Machine-learning estimates (not calculations)

an ML model of a dielectric-dependent hybrid+SOC run on β-Al0.5In0.25Ga1.25O3/β-(Al0.625Ga0.375)2O3 heterostructure on a (010) β-AlIn0.5Ga0.5O3 substrate (remark: this method failed a lab check) finished: electron barrier from β-Al0.5In0.25Ga1.25O3 into β-Al1.25Ga0.75O3 = 1.0 eV
ML-r²SCAN+D3 run on melt-quenched amorphous S0.36Se0.3As0.22Ge0.12 (remark: a learned potential made the glass) finished: estimated band gap (tail states excluded) = 2.0 eV
ML-r²SCAN run on PtGeO4 (space group P-1) finished: estimated energy band gap = 1.4 eV
ML-r²SCAN, without spin-orbit coupling, over all directions run on Sr3Pa2O8 (space group R-3m) finished: average electron effective mass = 5 mₑ
an ML model of a dielectric-dependent hybrid+SOC run on β-(Al0.625Ga0.375)2O3/β-Ga2O3 heterostructure on a (001) β-Al1.25In0.5Ga0.25O3 substrate (remark: this method failed a lab check) finished: electron barrier from β-Al1.25Ga0.75O3 into β-Ga2O3 = -1.1 eV
ML-r²SCAN run on Ta2Ga (space group I4/mmm), neutral V_{Ga}, Ga-rich finished: energy of formation = 2.7 eV
ML-r²SCAN run on Sc12Ta6Fe10Te5 (space group P321) finished: G = 56 GPa
ML-r²SCAN with hybrid band edges run on InGaAs2–a-TaYO4 interface (remark: a learned potential made the glass; this method failed a lab check) finished: ΔEc (TaYO4 relative to InGaAs2) = 2.5 eV
ML-r²SCAN run on amorphous Ba51Y49 oxide (remark: a learned potential made the glass) finished: static relative permittivity εr = 17
ML-r²SCAN+rVV10 run on TaGa2Te2 (space group Pnma), Ga and Ta on each other's sites, charge: 0 finished: energy cost of swapping two nearby atoms = 2.3 eV
ML-r²SCAN+rVV10 run on P63/mmc NiSb(0001) on Pm-3m CsPbCl3(110) (remark: this method failed a lab check) finished: work of separation = 1.0 J m-2
ML-r²SCAN+rVV10 run on melt-quenched amorphous Mg0.53Sc0.24P0.17Zn0.06O1.38 (remark: a learned potential made the glass) finished: Young modulus = 112 GPa